Predictions of a model fitted to DFT for possibly hypothetical materials:

| Crystal | Space group | Functional | Remark | Result |
|---|---|---|---|---|
| GaPt$_{3}$Hf$_{3}$Sb$_{2}$ | P$\bar{6}$2m | ML-DFT-r2SCAN | - | interband ε2 (1.25 eV) 17 |
| MnEuGeO$_{4}$ | Pnma | ML-r2SCAN+U | - | vibrational free energy (1000 K) -255 meV/atom |
| Ru$_{2}$KSr$_{6}$O$_{12}$ | C2/m | ML-DFT-r2SCAN | - | distance to the next valence band of its spin 0.02 eV |
| K2ZrTeSe2 | P-1 | ML-r2SCAN+rVV10 shifted to the HSE06 gap | - | birefringence at long wavelengths 0.3 |
| Zr4VN | Cmc21 | ML-DFT-r2SCAN | - | magnetisation 0.00 T |
| Cd$_{3}$Rb$_{4}$F$_{10}$ | I4/mmm | ML-r2SCAN shifted to the HSE06 gap | - | efficiency of an ideal solar cell 0.5 μm thick by direct absorption 0 % |
| dysprosium dihydride (110) deposited on mercury sulfide (110) (F$\bar{4}$3m) | - | ML-r2SCAN+rVV10 with HSE06 band edges | this method failed a lab check; 4f levels left out | hole barrier 1.0 eV |
| Ag$_{18}$Co$_{4}$Ge$_{2}$As$_{12}$S$_{35}$ | P1 | ML-DFT-r2SCAN | - | elastic constant (C66) 17 GPa |
| C$_{12}$H$_{13}$CdCl$_{2}$S$_{5}$ | P$\bar{1}$ | ML-r2SCAN+rVV10 | - | estimated gap slope with log volume 0.3 eV |
| LaCd(111)/chromium tetraboride (001) interface | - | ML-r2SCAN+rVV10 | - | contact potential -2.1 eV |
| HfAlAu$_{2}$Sr | P4/nmm | ML-DFT-r2SCAN | - | elastic constant (C44) 34 GPa |
| Eu3TaAs6W2F3 | R3m | ML-DFT-r2SCAN | - | largest atomic moment 7 μB |